Estimates, from a fitted model

For each compound: ML-estimated in-plane lattice constant [Angstrom]; ML-estimated formation enthalpy [eV/atom]
OsPb₆Cl₁₂ (R3̄) 10.99 -1.1
FeKI₃ (I4/mmm) 8.11 -0.9
Mn₂Fe₀.₉₂Co₀.₀₈NbO₆ (R3c) 5.384 -2.3
TiAl₀.₁₇Si₀.₈₃Co₂ (Fm3̄m) 6.118 -0.65
Ce₃Ge₄Ni₂₉B₁₀ (P4/nmm) 9.88 -0.42
CuGa₂O₄ (I4₁/a) 8.50 -1.8
KAg₂SbF₆ (Fm3̄m) 8.56 -2.0
MgAl₂Sn₂ (P3̄m1) 4.519 -0.11
HoCsSe₂ (R3̄m) 4.220 -2.0
Ru₃Zr₂Ge₂ (R3m) 8.22 -0.75
Sn₅Hf₂ (P4/mbm) 8.16 -0.36
Ba3P6B8S6 (P-3) 6.94 -0.8
NdCaBO₄ (I4/mmm) 5.269 -3.4
Be₄Cs₆C₆O₁₉ (R3̄) 7.65 -2.1
NaFeAs2H2O6 (I-42d) 9.21 -1.4
In0.95Ga0.05P (F-43m) 6.029 -0.35
Ti₅.₀₄Si₂.₄₄N₀.₄₉₉₂Cl₀.₀₂₀₈ (P6₃/mcm) 7.64 -0.9
Cu₀.₁₃Ag₀.₈₇ (Fm3̄m) 5.374 0.02
Co₄Ho₈Ba₅O₂₁ (I4/m) 8.46 -3.1
Y₂Fe₁₀Tm (I4/mmm) 7.05 -0.11
LiGaSn (P63mc) 5.015 -0.26
Zr₄.₉₅Ti₀.₀₅Pb₃ (P6₃/mcm) 8.89 -0.52
BiAg₂RbS₄ (P3₂21) 6.81 -0.44
Cu₁₀Mg₅Si₁₆ (F4̄3m) 8.73 -0.11